Approximate values: calculated results with some random noise added.

The approximate r2SCAN+rVV10 result for the unrelaxed work of separation of monolayer GeSe in contact with NbS₂ is about 0.5 J/m².
Here the transition level below conduction band (+1/0) for the complex formed by Li on the Ga site and an O monovacancy in beta-gallium sesquioxide (C2/m) is given by approximate DFT-HSE06 as about 3.16 eV.
The approximate DFT-r2SCAN value of the transition level above valence band (0/-2) for the complex formed by Be on the Al site and Si on the Al site in AlN (aluminium nitride) (remark: at or just beyond a band edge in HSE06) is about 5.51 eV.
For migration of the Sn_Ni–V_Ni pair in Ni (nickel), approximate DFT-r2SCAN gives the activation energy of diffusion as 2.5 eV.
[approximate dielectric-dependent hybrid+SOC] The electron barrier from the first layer into the second for the β-Al₁.₂₅In₀.₂₅Ga₀.₅O₃–β-(AlₓGa₁₋ₓ)₂O₃ (x = 0.25) heterointerface grown on β-Ga₂O₃(010) is -0.05 eV.
The value we adopt for the approximate DFT-r2SCAN segregation energy (from the interior of In0.5Ga0.5P) of Be in place of Ga or In at the interface of In0.5Ga0.5P on GaAs(001) (1.56×10¹⁴ per cm²) is -0.17 eV.
For reference, the approximate r2SCAN+rVV10 with HSE06 band edges conduction offset (film less substrate) for I-42d SiO2(100) on Ia-3 In2O3(110) is 4.2 eV.
Here the electron barrier from the first layer into the second for the Sr₀.₅Ca₀.₅Hf₀.₂₅Sn₀.₇₅O₃–PbHfₓSn₁₋ₓO₃ (x = 0.25) heterointerface grown on SrHfO₃(001) (remark: this method failed a lab check: barrier for electrons) is given by approximate dielectric-dependent hybrid+SOC as about -0.02 eV.
With exchange and correlation described by approximate DFT-r2SCAN, the lowest energy found relative to the nearest pair (charge -2, 4.87 Å apart) for a hafnium–oxygen divacancy in monoclinic hafnium(IV) oxide (P2₁/c) is 1.56 eV.
The table lists the approximate DFT-r2SCAN segregation energy at the deepest site for the Rh impurity in Au at T = 550 K as -0.23 eV.
The approximate DFT-HSE06 result for the binding energy (positive if they attract) (Cu_Ga(-1) + Te_As(+1) → Cu_Ga–Te_As(0)) of the complex formed by Cu on the Ga site and Te on the As site in GaAs (gallium monoarsenide) is about 0.63 eV.
In the approximate DFT-HSE06 description of W hopping between interstitial positions in ZnSe (zinc monoselenide) (q=+3, unpaired electrons: 3), the migration barrier (in all three dimensions) is about 1.61 eV.
For the complex formed by Zn on the Ga site and Zr on the Ga site in beta-gallium sesquioxide, the binding energy (positive if they attract) (between neutral defects) at the approximate DFT-HSE06 level of theory is about 3.24 eV.
Within the approximate r2SCAN+rVV10 with HSE06 band edges approximation, the electron barrier from the lower sheet into the upper for YOI on Mo0.25W0.75Se2 takes the value about 1.3 eV.
We report the approximate DFT-HSE06 binding energy (positive if they attract) (Fermi level at mid-gap) for the complex formed by Al on the In site and Hf on the In site in cubic diindium trioxide as 0.00 eV.
